Machine-learning estimates, not calculations

{"formula": "orthorhombic Ba2ZnSb2(010) on top of orthorhombic SrCO3(101)", "xc": "ML-estimated r2SCAN+rVV10", "work of separation [J/m²]": 0.9}